Machine-learning estimates for materials that may not exist:

Calculations on tetragonal NiRhSc₂ (space group P4/mmm, tetragonal) with ML-r2SCAN yield a lowest plasmon of 12.3 eV.
Calculations on substitutional vanadium on the zinc site in rhombohedral ordered ZnSe₀.₇₅S₀.₂₅ (space group R3m, rhombohedral) with ML-HSE06 (remark: further charges may be stable) yield a transition level below conduction band (+1/0) of 1.13 eV.
With ML-r2SCAN, we obtain for triclinic BaF₇Sb (space group P1̄, triclinic) a Poisson ratio of 0.289.
Calculations on neutral Va_Ba in orthorhombic As₂Ba₂Zn (space group Ibam, orthorhombic) (Ba-rich conditions) with ML-r2SCAN+rVV10 yield a unrelaxed formation energy of 4.72 eV.
Calculations on monoclinic BiO₆Sr₂Ta (space group C2/m, monoclinic) with ML-r2SCAN shifted to the HSE06 gap yield an efficiency of an ideal solar cell 0.5 μm thick by direct absorption of 0.5 %.
With ML-r2SCAN, we obtain for tetragonal Ru₅Sc₂Si₂Zr (space group P4/mbm, tetragonal) a rms Fermi velocity of 3.31 ×10⁵ m/s.
Calculations on tetragonal AgAlS₈Sc₄ (space group P4̄2m, tetragonal) with ML-r2SCAN+rVV10 yield an isochoric specific heat at 298 K of 0.543 J/(g K).
With ML-r2SCAN, we obtain for tetragonal Ba₂In₄Pd₃Zn (space group P4̄m2, tetragonal) a Poisson ratio of 0.416.
Calculations on the (112) surface of CaNiN(AsO4)2(O2) (space group P-1) with ML-r2SCAN+U yield a filled surface states above valence top of 0.241 eV.
Calculations on orthorhombic Co₃Ni₃Pt₂ (space group Amm2, orthorhombic) with ML-r2SCAN yield a cohesive energy of 4.99 eV/atom.
With ML-r2SCAN, we obtain for cubic AlMg₅Pd₆ (space group P4₃32, cubic) an absorption of a small sphere in water (400 to 700 nm) of 33.1 μm²/μm³.
With ML-r2SCAN+U, we obtain for rhombohedral BiCo₂FeO₆ (space group R3, rhombohedral) a bulk over shear modulus of 2.18.